Surrogate-model predictions

crystal; method; remark; result
P63/mmc Pt2Si3(10-10) on Fd-3m SrPd2(100); ML-estimated r2SCAN+rVV10; -; work of separation (WoS) 2.6 J m-2
Fm-3m Co(110) on P-3m1 Ta2C(0001); ML-estimated r2SCAN+rVV10; -; work of separation (WoS) 4.9 J m-2
Cu₂ZnSnSe₄(001) (I4̄) with a GaP(110) (F4̄3m) overlayer; ML-estimated r2SCAN+rVV10; -; work of separation (WoS) 0.8 J m-2
Ti₃AlC₂(0001) (P6₃/mmc) with a NbB₂(0001) (P6/mmm) overlayer; ML-estimated r2SCAN+rVV10; -; work of separation (WoS) 7.4 J m-2
P6/mmm LaGa2(0001) on P4/mmm CuAu(101); ML-estimated r2SCAN+rVV10; -; work of separation (WoS) 2.6 J m-2
Mo(110) (Im3̄m) with a Ni₃P(101) (I4̄) overlayer; ML-estimated r2SCAN+rVV10; -; work of separation (WoS) 4.5 J m-2
CoGa(110) (Pm3̄m) with a FeB(210) (Pnma) overlayer; ML-estimated r2SCAN+rVV10; -; work of separation (WoS) 3.3 J m-2
Fm-3m PbS(100) on Pbca PdSe2(001); ML-estimated r2SCAN+rVV10; -; work of separation (WoS) 0.5 J m-2
GeSe(100) (Pnma) with a Ca₂Si(001) (Pnma) overlayer; ML-estimated r2SCAN+rVV10; -; work of separation (WoS) 1.2 J m-2
NbRu(101) (P4/mmm) with a Mo₂C(101) (Pbcn) overlayer; ML-estimated r2SCAN+rVV10; -; work of separation (WoS) 4.7 J m-2
Ag₃Sn(100) (Pmmn) with a TiB₂(0001) (P6/mmm) overlayer; ML-estimated r2SCAN+rVV10; -; work of separation (WoS) 3.6 J m-2
SrGa₂Te₄(010) (Cccm) with a CuAu(110) (P4/mmm) overlayer; ML-estimated r2SCAN+rVV10; this method failed a lab check: work of separation; work of separation (WoS) 0.8 J m-2
Rh(100) (Fm3̄m) with a MgB₂(101̄0) (P6/mmm) overlayer; ML-estimated r2SCAN+rVV10; -; work of separation (WoS) 4.9 J m-2
TiAl(101) (P4/mmm) with a W₅Si₃(100) (I4/mcm) overlayer; ML-estimated r2SCAN+rVV10; -; work of separation (WoS) 3 J m-2
SrAg₅(112̄1) (P6/mmm) with a CuAl₂(110) (I4/mcm) overlayer; ML-estimated r2SCAN+rVV10; -; work of separation (WoS) 1.9 J m-2
Ge(100) (Fd3̄m) with a Na(100) (Im3̄m) overlayer; ML-estimated r2SCAN+rVV10; this method failed a lab check: work of separation; work of separation (WoS) 1.9 J m-2
YPt₂(111) (Fd3̄m) with a Pd(111) (Fm3̄m) overlayer; ML-estimated r2SCAN+rVV10; -; work of separation (WoS) 4.2 J m-2
Im-3m Na(110) on Fd-3m Y2Ti2O7(110); ML-estimated r2SCAN+rVV10; this method failed a lab check: work of separation; work of separation (WoS) 0.9 J m-2
RuAl(110)/LiAlO₂(100) (γ-LiAlO2 type) interface; ML-estimated r2SCAN+rVV10; this method failed a lab check: a work of adhesion's change between two substrates; interfacial cleavage energy 0.6 J m-2
I-43d Y2C3(110) on P63/mmc Tc(10-10); ML-estimated r2SCAN+rVV10; -; work of separation (WoS) 3.1 J m-2
TaAs(101) (I4₁md) with a HfC(100) (Fm3̄m) overlayer; ML-estimated r2SCAN+rVV10; -; work of separation (WoS) 2.3 J m-2
Ce(001) on C(0001) (graphite structure); ML-estimated r2SCAN+rVV10; this method failed its lab check; interfacial cleavage energy 0.8 J m-2
Cu₁₅Si₄(110) (I4̄3d) with a TaGe₂(101̄0) (P6₂22) overlayer; ML-estimated r2SCAN+rVV10; -; work of separation (WoS) 3.2 J m-2
BeO₂H₂(011) (P2₁2₁2₁) with a NiB(010) (Cmcm) overlayer; ML-estimated r2SCAN+rVV10; this method failed a lab check: work of separation; work of separation (WoS) 0.4 J m-2